A fitted model's guesses for materials that may not exist (not first-principles results)

Compound  Symmetry  Functional  ħω of the lowest plasmon [eV]
PaMg2Rh3  Cmmm, #65  ML-DFT (r2SCAN)  13.1